{"formula": "monolayer MoS2 on Cu3Au(111)", "xc": "ML-r2SCAN+rVV10", "unrelaxed work of separation [J/m²]": 0.8}
{"formula": "VSe₂ contact to monolayer ZrNCl", "xc": "ML-r2SCAN+rVV10", "unrelaxed work of separation [J/m²]": 0.2}
{"formula": "TiSe₂ contact to monolayer MoS₂", "xc": "ML-r2SCAN+rVV10", "unrelaxed work of separation [J/m²]": 0.3}
{"formula": "monolayer HfSe2 on ZrN(100)", "xc": "ML-r2SCAN+rVV10", "unrelaxed work of separation [J/m²]": 1.5}
{"formula": "Cu(111) contact to monolayer ZrSe₂", "xc": "ML-r2SCAN+rVV10", "unrelaxed work of separation [J/m²]": 1.0}
{"formula": "PdBi₂ contact to monolayer BiOBr", "xc": "ML-r2SCAN+rVV10", "unrelaxed work of separation [J/m²]": 0.3}
{"formula": "Rh(111) contact to monolayer HfS₂", "xc": "ML-r2SCAN+rVV10", "unrelaxed work of separation [J/m²]": 1.6}
{"formula": "ZrSiSe contact to monolayer HfSe₂", "xc": "ML-r2SCAN+rVV10", "unrelaxed work of separation [J/m²]": 0.3}